Formula & Symmetry & Theory & Result \\
\hline
CaGaMgN4P & Pna2_1, no. 33 & ML-DFT-r2SCAN & electronic contribution to the dielectric constant from r2SCAN 4.56 \\
AgSO4 & C2/c & ML-r2SCAN and HSE06 & electronic contribution to the dielectric constant 4.45 \\
As2CuO6 & C2/m, no. 12 & ML-r2SCAN and HSE06 & electronic contribution to the dielectric constant 3.91 \\
Ac2Mg3Mo2N8 & R-3c, no. 167 & ML-DFT-r2SCAN & electronic contribution to the dielectric constant from r2SCAN 6.18 \\
AgInP2Se6 & P-31c, no. 163 & ML-DFT-r2SCAN & electronic contribution to the dielectric constant from r2SCAN 7.81 \\
KNbN2 & Fd-3m & ML-DFT-HSE06 & electronic contribution to the dielectric constant 5.61 \\
As4BeGe2Zn & I-4, no. 82 & ML-HSEsol & electronic contribution to the dielectric constant 11.3 \\
B4Bi2O9 & P-1, no. 2 & ML-DFT-HSE06 & electronic contribution to the dielectric constant 3.60 \\
BrO3SmTi & C2/m, no. 12 & ML-DFT-HSE06 & electronic contribution to the dielectric constant 4.20 \\
O4SSb8Se7 & R3m, no. 160 & ML-DFT-r2SCAN & electronic contribution to the dielectric constant 12.3 \\
AmBa3O9Sc2 & P-3m1, no. 164 & ML-r2SCAN and HSE06 & electronic contribution to the dielectric constant 4.82 \\
AgCs2O12Pu3 & R-3m, no. 166 & ML-DFT-HSE06 & electronic contribution to the dielectric constant 4.63 \\
Ba4Fe2LuMn3O13 & R3, no. 146 & ML-DFT-HSE06 & electronic contribution to the dielectric constant 5.35 \\
Nd2O2Se & P-3m1, no. 164 & ML-DFT-r2SCAN & electronic contribution to the dielectric constant 5.24 \\
GaCd3(CN2)2F5 & Cm & ML-DFT-r2SCAN & electronic contribution to the dielectric constant from r2SCAN 3.12 \\
GaMnSi & I4mm, no. 107 & ML-DFT-r2SCAN & electronic contribution to the dielectric constant from r2SCAN 21.8 \\
NdAsOS2 & Pnma & ML-r2SCAN and PBEsol+U & electronic contribution to the dielectric constant 10.1 \\
AlBe2CuS4 & Pmn2_1, no. 31 & ML-DFT-HSE06 & electronic contribution to the dielectric constant 5.19 \\
CsF15Hf6N6O2Si3 & Cm, no. 8 & ML-r2SCANh & electronic contribution to the dielectric constant 3.00 \\
AsCs2FO3 & Cc, no. 9 & ML-DFT-HSE06 & electronic contribution to the dielectric constant 2.40 \\
C2Li10Na6O18Tc3 & P2, no. 3 & ML-r2SCANh & electronic contribution to the dielectric constant 3.36 \\
Bi2NbO12Ti2W & P2_13, no. 198 & ML-DFT-HSE06 & electronic contribution to the dielectric constant 5.72 \\
AsGa2GeSb & Imm2, no. 44 & ML-DFT-r2SCAN & electronic contribution to the dielectric constant from r2SCAN 15.4 \\
CuMgO4Si & Cc, no. 9 & ML-r2SCANh & electronic contribution to the dielectric constant 3.10 \\
F6MgSn & R-3, no. 148 & ML-DFT-r2SCAN & electronic contribution to the dielectric constant from r2SCAN 2.03 \\
In2O4Sr & P4/mbm, no. 127 & ML-DFT-HSE06 & electronic contribution to the dielectric constant 3.91 \\
Al4GaIn3Se12 & Cm, no. 8 & ML-r2SCAN and r2SCAN+rVV10 & electronic contribution to the dielectric constant 6.29 \\
Cl4F2K2Zr & R32, no. 155 & ML-DFT-r2SCAN & electronic contribution to the dielectric constant from r2SCAN 2.48 \\
MgHg2Se3 & Imm2 & ML-DFT-HSE06 & electronic contribution to the dielectric constant 7.25 \\
KMgO4P & Pna2_1, no. 33 & ML-DFT-r2SCAN & electronic contribution to the dielectric constant from r2SCAN 2.25 \\
B3GdMgO7 & Aem2, no. 39 & ML-r2SCAN+U and HSE06 & electronic contribution to the dielectric constant 3.19 \\
CsF4V & P2/c, no. 13 & ML-r2SCAN+U and HSE06 & electronic contribution to the dielectric constant 2.31 \\